According to ML-r²SCAN, amorphous Si46Y30Al24 oxynitride with 21% N (remark: a learned potential made the glass) has a static dielectric constant of 10.3.

According to ML-r²SCAN, amorphous Zr36Hf25Al20Si19 oxide (remark: a learned potential made the glass) has a static dielectric constant of 14.6.